Machine-learning estimates, not calculations

CoPt(001) [P4/mmm]/TmAu(110) [Pm3̄m]; surrogate r2SCAN+rVV10; work of interfacial separation: 3.78 J m-2
Sc₂C(0001) [P3̄m1]/V₃Ge(111) [Pm3̄n]; surrogate r2SCAN+rVV10; work of interfacial separation: 3.01 J m-2
ThGe(100) [Fm3̄m]/V₂B₃(010) [Cmcm]; surrogate r2SCAN+rVV10; work of interfacial separation: 4.1 J m-2
Bi₂MgO₆(101) [P4₂/mnm]/SrZnO₂(001) [Pnma]; surrogate r2SCAN+rVV10; work of interfacial separation: 1.81 J m-2
Fm-3m Fe3Al(111) on P63/mmc Er(0001); surrogate r2SCAN+rVV10; work of interfacial separation: 3.33 J m-2
R-3m PdCoO2(01-12) on P63/mmc Nb4AlC3(0001); surrogate r2SCAN+rVV10; work of interfacial separation: 3.86 J m-2
P4132 Nb3Al2C(100) on R-3m GeSb2Te4(0001); surrogate r2SCAN+rVV10 (remark: this method failed a lab check: work of separation); work of interfacial separation: 1.82 J m-2
Cmcm LaRh(010) on P4/mmm MnPt(001); surrogate r2SCAN+rVV10; work of interfacial separation: 3.03 J m-2
InGa₃N₄(010) [Cm] [wurtzite (11-20)]/TmOI(001) [P4/nmm]; surrogate r2SCAN+rVV10; work of interfacial separation: 0.42 J m-2
Hf₅Ge₃(101̄0) [P6₃/mcm]/SrWO₄(001) [I4₁/a]; surrogate r2SCAN+rVV10 (remark: this method failed a lab check: work of separation); work of interfacial separation: 1.92 J m-2
F-43m ScPtSb(110) on Fd-3m Si(110); surrogate r2SCAN+rVV10; work of interfacial separation: 2.15 J m-2
V₃Ge(100) [Pm3̄n]/Pt(110) [Fm3̄m]; surrogate r2SCAN+rVV10; work of interfacial separation: 5.64 J m-2
GaN(101̄0) [P6₃mc]/Sr₂Ge(001) [Pnma]; surrogate r2SCAN+rVV10; work of interfacial separation: 1.43 J m-2
CaZrO₃(001) (orthorhombic perovskite type)–Bi(0001) interface; surrogate r2SCAN+rVV10 (remark: this method failed a lab check: a work of adhesion's change between two substrates); work of separation (WoS): 0.37 J m-2
Fd-3m LaMg2(111) on P-3m1 PtTe2(0001); surrogate r2SCAN+rVV10; work of interfacial separation: 1.62 J m-2
CuGaTe₂(110) [I4̄2d]/ZnS(110) [F4̄3m]; surrogate r2SCAN+rVV10; work of interfacial separation: 0.22 J m-2